These calculated values have been blurred a little, so none is exact.

When MoSe2 on Mo0.75W0.25Te2 (remark: this method failed a lab check: barrier for holes) is treated with approximate r2SCAN+rVV10 with HSE06 band edges, the valence band lineup (Mo₀.₇₅W₀.₂₅Te₂ measured from MoSe₂) is about 0.3 eV.
Within the approximate PBE0 approximation, the charge-state transition level (-/2-) referenced to the VBM for hafnium incorporated on the yttrium sublattice next to fluorine incorporated on the oxygen sublattice (HfY–FO) in C-type yttrium(III) oxide takes the value 6.05 eV.
Applied to diffusion of interstitial ruthenium in hexagonal lanthanum(III) oxide (q = +1, unpaired electrons: 1), approximate DFT-r2SCAN gives the E_mig within the (0 0 1) plane as about 2.35 eV.
What does approximate DFT-r2SCAN give for the E_mig within the (0 0 1) plane of diffusion of interstitial nickel in rhombohedral yttrium oxyfluoride (q = 0)? 0.7 eV.
We report the approximate DFT-r2SCAN E_mig within the (0 0 1) plane for Ru migration by the interstitial mechanism in GaN (P63mc, wurtzite, charge +2) (remark: At the highest saddle the closed shell isn't the lowest electronic state; If the spin changes on the way, to 2 unpaired electrons, the barrier in r2SCAN could be as low as 2.25 eV; If the spin changes on the way, to 2 unpaired electrons, the barrier in HSE06 could be as low as 2.46 eV) as about 2.61 eV.
